compound & space group & case & functional & workfunction [eV] \\
\hline
ZnGe5P2 & P-4m2 & (001) surface & ML-r²SCAN & 4.51 \\
hexagonal Tb$_5$NiPb$_3$ intermetallic & P6$_3$/mcm & (0001) face & ML-r²SCAN & 2.90 \\
trigonal Re$_6$TaIr intermetallic & P$\bar{3}$m1 & (10$\bar{1}$0) face & ML-r²SCAN & 4.67 \\
cubic manganese telluride (Mn$_3$Te) & Pm$\bar{3}$n & (211) face & ML-r²SCAN & 3.79 \\